Formula	Symmetry	Theory	Remark	Result
hexagonal Hf2Ge(11-20)	P-62m, no. 189	ML-r2SCAN	-	work function φ 3.74 eV
InxGa1−xAs (x = 0.3125)/InxAl1−xAs (x = 0.0625) interface, pseudomorphic on In0.5625Al0.4375P(001)	-	ML-HSE06 with spin–orbit coupling	this method failed a lab check	E_c(In0.0625Al0.9375As) - E_c(In0.3125Ga0.6875As) 0.50 eV
orthorhombic Ba5(BO3)3(CAl)	C222_1, no. 20	ML-r2SCAN	without LO-TO splitting	maximum zone-center phonon frequency (no LO-TO splitting) 1420 1/cm
monoclinic LiGdMo2O8(100)	P2/c, no. 13	ML-r2SCAN	-	ionization energy 7.48 eV